| Compound | Symmetry | Case | Theory | Remark | ε(1+/0) − Ev [eV] |
|---|---|---|---|---|---|
| BiTa7O19 | P-6c2 | substitutional W on the Ta site | ML-r2SCAN with HSE06 band edges | further charges may be stable | 3.39 |